Estimates, from a fitted model

Columns: ML-estimated elastic stiffness c_12 [GPa]; ML-estimated average volume per atom [Å³]; ML-estimated formation enthalpy [eV/atom]
Ga₃Yb is 31.5 19.13 -0.47
ordered K₀.₅Cs₀.₅Cl is 7.9 34.9 -2.28
Ga₀.₈Ni₆.₃₂W₀.₈₀₉₆Mo₀.₀₇₀₄ is 171 11.52 -0.14
scandium arsenate (P3₁21) is 65 12.04 -2.57
Al₀.₅Pt₃.₅ (Pm-3m) is 226 14.75 -0.33
AgAl₀.₀₈Ga₀.₉₂S₂ is 57 21.2 -0.66
Cl₂₀S₃Sn is 4.83 27.6 -0.47
TlHg0.98Sn0.02 is 36.7 25.9 -0.04
Ir₀.₇₄Nb₀.₂₆ (P6₃/mmc) is 214 14.74 -0.61
Cd₂Si is 41.6 21.9 0.02
AsBa₂O₆Sm (Fm-3m) is 80 14.60 -2.96
B₂Ni₂RhYb is 118 11.50 -0.57
O₈TiW₂ is 74 16.56 -2.46
Pd0.09Rh0.91 is 151 13.88 0.01
FeNiC is 151 9.44 0.06
Cr₁.₈₂Fe₀.₁₈O₃ is 155 9.73 -2.30
AgAl0.97Ga0.03Se2 is 51 24.0 -0.72
CoCuFe is 130 11.71 0.02
MoTiV is 137 15.51 -0.11
Dy₆O₁₂Se is 110 13.26 -3.34
AlMnPd₂ is 125 14.63 -0.67
GaLiS₄Sn is 13.2 23.0 -0.91
Ba0.05Ca0.95MgC2O6 is 72 10.76 -2.42
Sn₀.₉Al₀.₁ is 40.6 26.4 -0.06